| Crystal | Space group | Case | Method | Remark | Result |
|---|---|---|---|---|---|
| LaGa0.75Sc0.25O3/BaZr0.5Ge0.5O3 interface grown on BaSnO3(001) | - | - | an ML model of a dielectric-dependent hybrid + SOC | this method failed a lab check | hole barrier from the first layer into the second 0.2 eV |
| orthorhombic LaMgAu4Sn2 | Imma | - | ML-DFT (r2SCAN) | - | bulk modulus 85 GPa |
| bilayer VCl2 | - | - | ML-r2SCAN+rVV10 | this method failed a lab check | work of separation 0.20 J/m² |
| ZnCdSe (Zn fraction 0.1875)/InAlAs (In fraction 0.0625) interface grown on GaSb(001) | - | - | ML-HSE06 + SOC | this method failed a lab check | hole barrier from the first layer into the second -0.7 eV |
| β-Al1.25In0.5Ga0.25O3/β-Al0.75In0.25GaO3 interface grown on β-Al1.25In0.5Ga0.25O3(−201) | - | - | an ML model of a dielectric-dependent hybrid + SOC | this method failed a lab check | electron barrier from the first layer into the second -0.2 eV |
| orthorhombic KPF6 | Cmm2 | - | ML-DFT (r2SCAN) | - | electronic permittivity 1.9 |
| Ga2Ni2O5 | P21/c | - | ML-r2SCAN+U | - | energy of formation -1.7 eV per atom |
| ZnSb2O6(101) on TaON(100) | - | - | ML-r2SCAN+rVV10 with HSE06 band edges | - | valence offset (film less substrate) -1.0 eV |
| cubic La6Be12W3O29(110) surface | F-43m | from the bulk band edges | ML-hybrid DFT (HSE06) | - | ionization potential 3.9 eV |
| Bi4V2O11 | P-1 | Tl on Bi's site, in the growth that favours it most | ML-r2SCAN with HSE06 band edges | further charges may be stable | formation energy with Fermi level in mid gap 0.8 eV |
| Ca6Cd6B2Pd5 | C2/m | (100) surface | ML-DFT (r2SCAN) | - | surface energy 0.8 J/m² |
| orthorhombic LaGe4Se5 | C222 | - | ML-r2SCAN+rVV10 | - | estimated band gap 0.0 eV |
| orthorhombic Zr4GaN2 | Cmcm | - | ML-DFT (r2SCAN) | without LO-TO splitting | top optical phonon 533 cm⁻¹ |
| triclinic FeTi2GeO6 | P-1 | - | ML-r2SCAN+U | without LO-TO splitting | top optical phonon 725 cm⁻¹ |
| tetragonal SrZn2Ga6(111) surface | P4/mmm | - | ML-RPBE | - | adsorption energy of H by RPBE 0.2 eV |
| a-GeAsTeSe (atomic ratio Ge:As:Te:Se = 17:31:43:9) | - | - | ML-r2SCAN+D3 | a learned potential made the glass | formation energy 0.1 eV/atom |